A vanadium substitutional on beryllium in Hg4BeSe5 (No. 82) (growth conditions giving the lowest defect formation energy) was studied in ML-r2SCAN+rVV10 with HSE06 band edges (remark: further charges may be stable), where its energy of formation for net charge 0 with the electron chemical potential at the VBM equals 0.49 eV.
Al on Si's site in Sr3Ga3AsSi2O14 (P321) (in the growth that favours it most) was studied in ML-r2SCAN with HSE06 band edges (remark: further charges may be stable), where its energy of formation for net charge 0 with the electron chemical potential at the VBM equals 1.65 eV.
Within ML-r2SCAN with HSE06 band edges, S_{N} in ScN (scandium(III) nitride) (No. 225) (growth conditions giving the lowest defect formation energy) (remark: further charges may be stable) is found to have an energy of formation for net charge 0 with the electron chemical potential at the VBM of 1.22 eV.
Within ML-r2SCAN with HSE06 band edges, C_{As} in As3Si13 (No. 1) (growth conditions giving the lowest defect formation energy) (remark: further charges may be stable) is found to have an energy of formation for net charge 0 with the electron chemical potential at the VBM of 2.32 eV.
F_{S} in AgAlS2 (silver aluminum disulfide) (No. 122) (growth conditions giving the lowest defect formation energy) was studied in ML-r2SCAN with HSE06 band edges (remark: further charges may be stable), where its energy of formation for net charge 0 with the electron chemical potential at the VBM equals 2.58 eV.
S_{Sb} in Sb2TeS2 (No. 160) (growth conditions giving the lowest defect formation energy) was studied in ML-r2SCAN+rVV10 with HSE06 band edges (remark: further charges may be stable), where its energy of formation for net charge 0 with the electron chemical potential at the VBM equals 1.56 eV.
Within ML-r2SCAN with HSE06 band edges, Ge_{Sb} in NPtSb (No. 216) (growth conditions giving the lowest defect formation energy) (remark: further charges may be stable) is found to have an energy of formation for net charge 0 with the electron chemical potential at the VBM of 0.84 eV.
Within ML-r2SCAN+rVV10 with HSE06 band edges, Li_{Cd} in AgCuCdSnSe4 (No. 82) (growth conditions giving the lowest defect formation energy) (remark: further charges may be stable) is found to have an energy of formation for net charge 0 with the electron chemical potential at the VBM of 0.63 eV.
Sn_{In} in In2GaAlTe4 (No. 2) (growth conditions giving the lowest defect formation energy) was studied in ML-r2SCAN+rVV10 with HSE06 band edges (remark: further charges may be stable), where its energy of formation for net charge 0 with the electron chemical potential at the VBM equals 0.75 eV.
Bi_{Hg} in LiMgHgBi (No. 216) (growth conditions giving the lowest defect formation energy) was studied in ML-r2SCAN with HSE06 band edges (remark: further charges may be stable), where its energy of formation for net charge 0 with the electron chemical potential at the VBM equals 1.10 eV.
Within ML-r2SCAN with HSE06 band edges, interstitial As in BAlAs2 (R3m) (in the growth that favours it most) (remark: further charges may be stable) is found to have an energy of formation for net charge 0 with the electron chemical potential at the VBM of 4.55 eV.
Ho_{In} in Ba2InO3Cl (No. 129) (growth conditions giving the lowest defect formation energy) was studied in ML-r2SCAN with HSE06 band edges (remark: further charges may be stable), where its energy of formation for net charge 0 with the electron chemical potential at the VBM equals 0.16 eV.
H_{i} in K2TiO3 (potassium metatitanate) (No. 63) (growth conditions giving the lowest defect formation energy) was studied in ML-r2SCAN with HSE06 band edges (remark: further charges may be stable), where its energy of formation for net charge 0 with the electron chemical potential at the VBM equals 2.19 eV.
Te_{i} in ZnTe (zinc telluride) (No. 160) (growth conditions giving the lowest defect formation energy) was studied in ML-r2SCAN with HSE06 band edges (remark: further charges may be stable), where its energy of formation for net charge 0 with the electron chemical potential at the VBM equals 2.68 eV.
Within ML-r2SCAN with HSE06 band edges, F_{O} in ZnSiO3 (zinc metasilicate) (No. 15) (growth conditions giving the lowest defect formation energy) (remark: further charges may be stable) is found to have an energy of formation for net charge 0 with the electron chemical potential at the VBM of 2.04 eV.
Within ML-r2SCAN with HSE06 band edges, Mg_{Al} in Al2CO5 (No. 62) (growth conditions giving the lowest defect formation energy) (remark: further charges may be stable) is found to have an energy of formation for net charge 0 with the electron chemical potential at the VBM of 1.82 eV.
F on O's site in Bi2O3 (Pccn) (in the growth that favours it most) was studied in ML-r2SCAN with HSE06 band edges (remark: further charges may be stable), where its energy of formation for net charge 0 with the electron chemical potential at the VBM equals 1.01 eV.
Within ML-r2SCAN with HSE06 band edges, F_{O} in perovskite lanthanum rhodium oxide (growth conditions giving the lowest defect formation energy) (remark: further charges may be stable) is found to have an energy of formation for net charge 0 with the electron chemical potential at the VBM of 1.86 eV.
Within ML-r2SCAN with HSE06 band edges, Vac_{P} in MgZnSi2P4 (No. 82) (growth conditions giving the lowest defect formation energy) (remark: further charges may be stable) is found to have an energy of formation for net charge 0 with the electron chemical potential at the VBM of 2.59 eV.
Within ML-r2SCAN with HSE06 band edges, P on S's site in BiIrS (P213) (in the growth that favours it most) (remark: further charges may be stable) is found to have an energy of formation for net charge 0 with the electron chemical potential at the VBM of 1.64 eV.
Sc_{La} in SrLa2Al2O7 (No. 139) (growth conditions giving the lowest defect formation energy) was studied in ML-r2SCAN with HSE06 band edges (remark: further charges may be stable), where its energy of formation for net charge 0 with the electron chemical potential at the VBM equals 1.75 eV.
Within ML-r2SCAN+rVV10 with HSE06 band edges, Sn_{Ge} in Cu2CdGeTe4 (No. 121) (growth conditions giving the lowest defect formation energy) (remark: further charges may be stable) is found to have an energy of formation for net charge 0 with the electron chemical potential at the VBM of 0.23 eV.
H_{i} in Rb2Pt(CN)4 (rubidium platinocyanide) (No. 74) (growth conditions giving the lowest defect formation energy) was studied in ML-r2SCAN with HSE06 band edges (remark: further charges may be stable), where its energy of formation for net charge 0 with the electron chemical potential at the VBM equals 1.89 eV.
Within ML-r2SCAN with HSE06 band edges, Ti_{Sn} in ZnSnO3 (zinc tin trioxide) (No. 161) (growth conditions giving the lowest defect formation energy) (remark: further charges may be stable) is found to have an energy of formation for net charge 0 with the electron chemical potential at the VBM of 0.34 eV.